A fitted model's guesses for known or invented materials (not calculations).

Calculations on monoclinic In<sub>4</sub>Cu<sub>6</sub>NiAgAu<sub>4</sub> [C2/c] with ML-r²SCAN yield a bulk modulus B of 125 GPa.

Calculations on rhombohedral Mn<sub>2</sub>Ga<sub>3</sub>CrO<sub>8</sub> [R-3m] with ML-r2SCAN+U yield a bulk modulus B of 186 GPa.

Calculations on Ti2Rh3Al [P-3m1] with ML-r²SCAN yield a bulk modulus B of 205 GPa.

Calculations on Ru(CO)3(BF4)2·3H2O [R-3] with ML-r2SCAN+rVV10 yield a bulk modulus B of 14.5 GPa.

Calculations on triclinic C<sub>10</sub>Br<sub>24</sub>PbCl<sub>2</sub>N<sub>4</sub>S<sub>2</sub> [P-1] with ML-r2SCAN+rVV10 yield a bulk modulus B of 11.5 GPa.

With ML-r²SCAN, we obtain for triclinic Gd<sub>8</sub>Y<sub>4</sub>In<sub>17</sub>Ge<sub>3</sub>O<sub>45</sub>N<sub>3</sub> [P1] a bulk modulus B of 153 GPa.

With ML-r²SCAN, we obtain for TlBSe3 [I-4] a bulk modulus B of 28.6 GPa.

Calculations on monoclinic Cs<sub>2</sub>ScHfO<sub>3</sub>N [P2<sub>1</sub>/m] with ML-r2SCAN+rVV10 yield a bulk modulus B of 67 GPa.

Calculations on trigonal Na<sub>5</sub>F [P-3m1] with ML-r²SCAN yield a bulk modulus B of 12.6 GPa.

With ML-r²SCAN, we obtain for rhombohedral TiW<sub>3</sub>C<sub>4</sub> [R-3m] a bulk modulus B of 362 GPa.

With ML-r²SCAN, we obtain for In2PdSn2 [I41/amd] a bulk modulus B of 65 GPa.

Calculations on La15CoB16 [C2] with ML-r²SCAN yield a bulk modulus B of 48.6 GPa.

With ML-PBEsol, we obtain for rhombohedral LiScZr<sub>4</sub>Pt<sub>4</sub>Sn<sub>5</sub> [R3m] a bulk modulus B of 129 GPa.

Calculations on NbNi5Au2 [I4/mmm] with ML-r²SCAN yield a bulk modulus B of 198 GPa.

Calculations on monoclinic LaNi<sub>2</sub>Sn [Cm] with ML-r²SCAN yield a bulk modulus B of 84 GPa.

With ML-r²SCAN, we obtain for ZnIn3TiN5 [P1] a bulk modulus B of 149 GPa.